formula; symmetry; method; phonon-limited resistivity at 300 K [μΩ cm]
V4C2AsS; P-6m2; ML-DFT-PBEsol; 31
Au₇Cu₂Co₂Zn₁₂Ti₃; P-42₁m, no. 113; ML-DFT-r2SCAN; 42
Sn₂Cs; I4₁/amd, no. 141; ML-DFT-PBEsol; 90
Hf2Sc7Co16Si3; P63/mmc; ML-PBEsol + SOC; 111